Estimated by a model fitted to DFT

SiC (F-43m), Mn migration by the vacancy mechanism, 3C, on Si's site, paired with a vacancy of Si, charge +1
functional: ML-estimated HSE06
migration barrier: 5.99 eV